Surrogate-model predictions

Compound, Symmetry, System, Functional, Energy released by the reaction v_Hf(-1) + v_Hf(-1) → v_Hf–v_Hf(-2) [eV]
polar orthorhombic HfO2, Pca21, vacancy of Hf next to a vacancy of Hf, ML-predicted HSE06, 1.39